Estimated by a model fitted to DFT

## B4 zinc oxide, Ga_Zn-O_i complex
ML-HSE results
complex binding energy (energy cost of separating the pair) for neutral defects: -0.05 eV

## wurtzite gallium nitride (P63mc), Al_Ga-Cu_Ga complex
surrogate HSE results
complex binding energy (energy cost of separating the pair) for (Al_Ga-Cu_Ga)⁰ formed from Al_Ga⁰ + Cu_Ga⁰: 0.04 eV